ML-r2SCAN meta-GGA predicts that hexagonal SrHf₉Mn₂Pt₃ (#194) has an imaginary part of the dielectric constant due to interband transitions at 0.5 eV of 66.

ML-r2SCAN meta-GGA gives tetragonal Sr₂TiSiBPd₆W₂ (#107) an imaginary part of the dielectric constant due to interband transitions at 0.5 eV of 48.

ML-r2SCAN meta-GGA predicts that orthorhombic YRu₂Zn₃ (#63) has an imaginary part of the dielectric constant due to interband transitions at 0.5 eV of 69.

ML-r2SCAN meta-GGA predicts that hexagonal W₅Sb₆ (#193) has an imaginary part of the dielectric constant due to interband transitions at 0.5 eV of 51.